Estimates, from a fitted model

# ML-estimated band gap [eV]; ML-estimated melting point [kelvins]
MgAs₂S₆ = 2.42, 731
Hg0.5H0.5 = 2.42, 349
Na8Fe5Ge4Te12S4 = 1.07, 902
Eu0.3Ba0.7Cd2As2 = 0.62, 1310
Na2Zn(SnSe3)2 = 2.14, 852
Ba3AlS4F = 3.92, 1710
Pr₂GeS₅ = 2.38, 1573
Y20Mo12Se63N4 = 1.02, 1325